All results below come from a machine-learned surrogate that estimates what the named method would give; none is a calculation or measurement. Some random noise has been added.

For reference, the ML-estimated r2SCAN+rVV10 separation energy per unit area (after relaxation, impurity kept on the side that minimizes the energy) for a film of Ag(111) on rutile-type OsO2(101) with 1.0e15 F atoms per square centimetre at the interface (remark: this method has passed no lab check, and failed one on pairs that react) is 2.2 J/m2.
As for interstitial Ni paired with one In atom in place of a host Ge atom at nearest-neighbour distance in SiGe (F-43m), the binding energy (energy released when two neutral defects form a neutral pair) with ML-estimated HSE06 comes out at 1.3 eV.
Note that the ML-estimated r2SCAN+rVV10 relaxed separation work (lower of the values for leaving the impurity on the film or on the substrate) for Cr(110) in contact with orthorhombic perovskite-type YAlO3(001) across an interface containing H at a dose of 1.2e15 cm^-2 (remark: this method failed a lab check: a work of adhesion's change between two substrates) is 1.58 J/m2.
Property: segregation energy; system: interstitial Cl at the interface that Ge(001) forms with Ni3Ge (remark: an idealized interface); ML-estimated r2SCAN value: -2.5 eV.
The table lists the ML-estimated r2SCAN interface segregation energy for the VRh/Ge(001) interface with an extra Pt atom between lattice sites (remark: an idealized interface) as about -1.5 eV.
Question: For the 1NN complex of the Pt_Si substitutional defect with the C vacancy in 3C-SiC, what is the association energy (energy released on pairing, with all species neutral) in ML-estimated HSE06? Answer: about 5.4 eV.
The value we adopt for the ML-estimated r2SCAN interface segregation energy (lowest-energy interface site minus semiconductor bulk site) of an interstitial Cu atom at the WSi2/SiGe(001) interface (remark: an idealized interface) is about -2.0 eV.
Entry for Zn at an interstitial site as a nearest neighbour of Ag substituting for Ge in SiGe: ML-estimated HSE06 binding energy (cost of moving the two defects far apart, all species neutral) = 1.91 eV.
The relaxed separation energy per unit area that ML-estimated r2SCAN+rVV10 assigns to C40-type TaSi2(0001) coated with Al(001), with S at 1/3 monolayer coverage at the boundary (remark: this method has passed no lab check, and failed one on pairs that react) is about 1.7 J/m2.
Here the dopant segregation energy for the Nb5Si3/SiGe(001) interface with Sb at a site normally held by Si (remark: an idealized interface) is given by ML-estimated r2SCAN as -0.6 eV.
The entry for the Co_i defect and substitutional C on the O site in adjacent positions in the litharge-type SnO lattice records the ML-estimated HSE06 pairing energy (isolated neutral defects minus neutral pair, positive if bound) as 1.3 eV.
Note that the ML-estimated HSE06 neutral-pair binding energy (positive when the pair is more stable than its separate neutral parts) for substitutional Na on the Cu site paired with an extra Nb atom between lattice sites at nearest-neighbour distance in Cu2O (Pn-3m) is 0.65 eV.
